Surrogate-model predictions

{"formula": "hexagonal BN", "case": "single Ba atom replacing B adjacent to Be on the B sublattice", "xc": "surrogate HSE06", "remark": "shallow levels aren't counted", "thermodynamic +2/+1 level above the valence band [eV]": 0.15}
{"formula": "garnet Y3Al5O12", "case": "Ru interstitial with charge 0", "xc": "estimated r2SCAN", "long-range migration barrier [eV]": 0.94}
{"formula": "silicon", "case": "nearest-neighbour pair of a single Sc atom replacing Si and Ba on the Si sublattice", "xc": "estimated HSE06", "remark": "shallow levels aren't counted", "+1/0 thermodynamic level (from VBM) [eV]": 0.59}
{"formula": "monoclinic ZrO2", "sg": "P21/c", "case": "Mg at a site normally held by Zr in the first coordination shell of the Sn_Zr substitutional defect", "xc": "estimated HSE06", "binding energy (attraction positive) for Mg_Zr(+1) + Sn_Zr(0) → Mg_Zr–Sn_Zr(+1) [eV]": 0.33}
{"formula": "wurtzite GaN", "case": "complex of O replacing a N atom and a Fe_i interstitial", "xc": "surrogate HSE06", "remark": "shallow levels aren't counted", "(+3/+2) level measured from the valence band maximum [eV]": 0.16}
{"formula": "MgO", "sg": "Fm-3m", "case": "1NN complex of Hf on the Mg sublattice with As occupying one Mg site", "xc": "ML-estimated HSE06", "remark": "shallow levels aren't counted", "transition level above valence band (+1/0) [eV]": 5.44}
{"formula": "zinc-blende ZnS", "case": "1NN complex of the Sc_Zn substitutional defect with one Al atom in place of a host Zn atom", "xc": "ML-predicted HSE06", "remark": "shallow levels aren't counted", "(+1/0) level measured from the valence band maximum [eV]": 2.72}
{"formula": "Ge", "sg": "Fd-3m", "case": "vanadium interstitial migration, diamond-cubic, triply positive", "xc": "estimated r²SCAN", "migration barrier [eV]": 0.96}
{"formula": "YOF", "sg": "R-3m", "case": "interstitial As carrying total charge -1, rhombohedral", "xc": "surrogate r2SCAN", "rate-limiting migration barrier [eV]": 1.16}
{"formula": "β-Si3N4", "case": "one O atom in an interstitial position next to one Lu atom in place of a host Si atom", "xc": "ML-estimated HSE06", "remark": "shallow levels aren't counted", "thermodynamic +1/0 level above the valence band [eV]": 0.29}
{"formula": "alpha-quartz SiO2", "sg": "P3221", "case": "nearest-neighbor pair of a vacancy on the O site and Zn at a Si site", "xc": "ML-HSE06", "binding energy (positive if they attract) (between neutral defects) [eV]": 5.59}
{"formula": "Hf0.5Zr0.5O2 in hafnia's polar orthorhombic form, with Hf and Zr in alternate (001) planes", "case": "Ba on Hf's site next to a vacancy of Hf", "xc": "estimated HSE06", "remark": "shallow levels aren't counted", "depth of the -4/-6 level below the CBM [eV]": 2.95}